Estimates for ideal, clean interfaces

trigonal Sc₂C(0001)/trigonal Mg₃Sb₂(0001) junction
functional: estimated r2SCAN+rVV10
remark: this method failed a lab check: work of separation
work of separation (WoS): 1.74 J/m²